1. ScSnSe2I (space group C2/m): ML-r2SCAN+rVV10 hole mass 0.64 m_e
2. Ni3InTe4 (space group R-3m), (0001) facet: ML-r2SCAN+rVV10 work function 4.43 eV
3. amorphous Ni55Ge27In12B6 oxide: ML-r²SCAN (remark: a learned potential made the glass) static dielectric constant 10.9
4. SrSb2O6 (11-20)/Ge2As2Te5 (0001) junction: ML-r2SCAN+rVV10 with HSE06 band edges valence offset (film less substrate) -3.45 eV
5. monolayer PdS2 on TaN(100): ML-r2SCAN+rVV10 unrelaxed work of separation 3.94 J/m²
6. TaRu5Ge4 (space group P4/mmm), (105) facet: ML-RPBE adsorption energy of N by RPBE -0.76 eV
7. film of Ti3InN (100) on TmTl (111): ML-r2SCAN+rVV10 (remark: this method failed a lab check) work of separation 2.46 J/m²
8. AgPd3 (space group Pm-3m): ML-r²SCAN formation energy -0.02 eV/atom